ML-HSE06 on a learned potential's paths predicts that O vacancy (V_O) diffusion in Y3ScO6 [R-3] (ion charge: -2, path: the easiest) has an E_m of 0.90 eV.
ML-r2SCAN+rVV10 with HSE06 band edges gives Fm-3m Rh(111) on P63/mmc SrAgSb(0001) (remark: this method failed a lab check) a Schottky barrier height for electrons of 0.77 eV.
ML-r2SCAN predicts that the SrPtCuGa2(103) surface [P4/nmm] has a specific surface energy of 0.99 J/m².
ML-r2SCAN with HSE06 band edges predicts that N vacancy in SiB2N3 [P-6] (remark: further charges may be stable) has an acceptor ionization energy (0/−) of 2.81 eV.
ML-r2SCAN+rVV10 predicts that tetragonal CaCrO4(101) on a tetragonal SnO2(101) substrate (remark: this method failed a lab check) has a work of separation W_sep of 0.97 J/m².
ML-r2SCAN gives the (001) surface of BaYMn4P4 [P4/mmm] a specific surface energy of 0.75 J/m².
ML-r2SCAN with HSE06 band edges predicts that substitutional C on the O site in YOF [R-3m] (optimal growth conditions for forming the defect) (remark: further charges may be stable) has a defect formation energy at mid-gap of 3.89 eV.
ML-r2SCAN with hybrid band edges gives amorphous La0.7Al0.3O1.5 on InAs (remark: a learned potential made the glass; this method failed a lab check) a conduction band offset ΔE_c (positive if lower in the semiconductor) of 3.50 eV.
ML-r2SCAN predicts that the (110) surface of Na2ZnH2O [Cmc21] (from the bulk band edges) has a valence band maximum below the vacuum level of 4.69 eV.
ML-r2SCAN predicts that Sc3CuO [Pnma] has an ω_p of 1.62 eV.
ML-HSE06 gives the Na2HgGeB4O13(0001) surface [P31m] (from the bulk band edges) a valence band maximum below the vacuum level of 7.05 eV.
ML-r2SCAN predicts that amorphous As7S83Se10 (remark: a learned potential made the glass) has an ε_s of 5.27.
ML-r2SCAN gives ZnSCl2 [P1] a heat of formation of -0.97 eV/atom.
ML-r2SCAN gives the Al(S) alloy at 500 K a Gibbs free energy of grain boundary segregation of -1.07 eV.
ML-r2SCAN predicts that the ZrPtSi(210) surface [Pnma] has an E_ads of OH (r2SCAN) of -1.58 eV.
ML-HSE06 gives SiMoO4 [Pbcn] a predicted VBM–CBM gap of 1.23 eV.